Compound	Symmetry	Functional	Δn (long-wavelength limit)
C16H12O2Se2	P42/m	ML-r²SCAN+rVV10 shifted to the HSE06 gap	0.200
BaGeN2	Cmce, #64	ML-r²SCAN shifted to the HSE06 gap	0.058
SrFeCl6	C2, #5	ML-r²SCAN+U+rVV10 shifted to the HSE06 gap	0.34
Ti3Cr3As2PO18	P-31c, #163	ML-r²SCAN+U shifted to the HSE06 gap	0.137
Pb2AcBr2F5	P6_3/mmc, #194	ML-r²SCAN shifted to the HSE06 gap + spin-orbit coupling	0.067
MgSe2O6F2	P-3, #147	ML-r²SCAN+rVV10 shifted to the HSE06 gap	0.088
Rb2Y2PuS6	C2/m, #12	ML-r²SCAN+rVV10 shifted to the HSE06 gap	0.191
RbLiNbH2Cl4	P1, #1	ML-r²SCAN+rVV10 shifted to the HSE06 gap	0.103
C24H30N6O6Se2	P-1, #2	ML-r²SCAN+rVV10 shifted to the HSE06 gap	0.38
SiSNiO6	P-31c, #163	ML-r²SCAN shifted to the HSE06 gap	0.0269
Fe7Ge5O18	P1, #1	ML-r²SCAN+U shifted to the HSE06 gap	0.047
PbBLuO6	P-31c, #163	ML-r²SCAN+U shifted to the HSE06 gap	0.117
RbTh2N3	P2_1/c, #14	ML-r²SCAN shifted to the HSE06 gap	0.190
Rb2In2Te3Se	C2, #5	ML-r²SCAN+rVV10 shifted to the HSE06 gap	0.171
La3TbN4	P2/c, #13	ML-r²SCAN shifted to the HSE06 gap	0.030
Rb2NiCo2Se4	Fmmm	ML-r²SCAN shifted to the HSE06 gap	0.34
CoTeO3F2	Cmcm	ML-r²SCAN+U shifted to the HSE06 gap	0.132
SnP2Se4	R-3m, #166	ML-r²SCAN+rVV10 shifted to the HSE06 gap	0.71
InMo2O7F	P2_12_12, #18	ML-r²SCAN shifted to the HSE06 gap	0.111
PbRuO4	I4_1md, #109	ML-r²SCAN shifted to the HSE06 gap	0.30
SiTeSe4	C2/m, #12	ML-r²SCAN+rVV10 shifted to the HSE06 gap	0.95
LaLuTe3	Cmcm	ML-r²SCAN shifted to the HSE06 gap	0.080
KFeAs	P4/nmm, #129	ML-r²SCAN+rVV10 shifted to the HSE06 gap	0.82
K2LiMnS4	C2/m, #12	ML-r²SCAN+U shifted to the HSE06 gap	0.191
Rb2ZnGeBr6	R-3, #148	ML-r²SCAN+rVV10 shifted to the HSE06 gap	0.037
Cs2NaScAs2	Ibam, #72	ML-r²SCAN+rVV10 shifted to the HSE06 gap	0.142
Zr3Br4Cl2	P3m1, #156	ML-r²SCAN+rVV10 shifted to the HSE06 gap	0.88
BiGaV2O8	P-3m1, #164	ML-r²SCAN shifted to the HSE06 gap + spin-orbit coupling	0.082
Mg7BiTeAs7Se24	P21	ML-r²SCAN+rVV10 shifted to the HSE06 gap	0.163
CaTeO3	P2_1/c, #14	ML-r²SCAN shifted to the HSE06 gap	0.107
Ba7SrCd8Sb7AsH8	P-1, #2	ML-r²SCAN shifted to the HSE06 gap	0.119
C2H5Cd2N5O8S2	P-1	ML-r²SCAN shifted to the HSE06 gap	0.106